Surrogate-model predictions

a monoclinic CuAl(10-1)/L10 MnPt(001) junction was studied in estimated r²SCAN+rVV10, where its work of interfacial separation equals 3.36 J m-2.
Within estimated r²SCAN+rVV10, a tetragonal TeO<sub>2</sub>(110)/thortveitite-type In<sub>2</sub>Si<sub>2</sub>O<sub>7</sub>(010) junction is found to have a work of interfacial separation of 1.04 J m-2.